Surrogate-model predictions

Calculations on a silver(100)/zirconium silicon sulfide (001) junction with ML-predicted r²SCAN+rVV10 yield a work of separation of 0.95 J/m².
Calculations on an IrGe(001)/indium nitride (11$\bar{2}$0) junction with ML-predicted r²SCAN+rVV10 (remark: this method failed a lab check: work of separation) yield a work of separation of 2.11 J/m².
Calculations on a nickel arsenide (10$\bar{1}$1)/iron(111) junction with ML-predicted r²SCAN+rVV10 yield a work of separation of 3.61 J/m².
Calculations on a zirconium digermanide (010)/niobium ditelluride (10$\bar{1}$) junction with ML-predicted r²SCAN+rVV10 yield a work of separation of 1.25 J/m².
Calculations on a cobalt monogermanide (001)/MgAu(100) junction with ML-predicted r²SCAN+rVV10 yield a work of separation of 2.73 J/m².
With ML-predicted r²SCAN+rVV10, we obtain for a copper zinc silicon sulfide (010)/CaZn$_2$As$_2$(0001) junction a work of separation of 0.55 J/m².
With ML-predicted r²SCAN+rVV10, we obtain for a trimolybdenum silicide (111)/cubic carbon(111) junction (remark: this method failed a lab check: work of separation) a work of separation of 6.06 J/m².
With ML-predicted r²SCAN+rVV10, we obtain for P63/m Si3N4(10-10) on P2/c GdTaO4(010) a work of separation of 1.56 J/m².